Surrogate-model predictions

## monoclinic HfO2, La on Hf's site next to interstitial O
ML-estimated HSE06 results
complex binding energy for total charge +1: 1.25 eV

## α-Al2O3, interstitial Ni next to interstitial O
ML-HSE06 results
fixed-charge binding energy (q = +1): 0.72 eV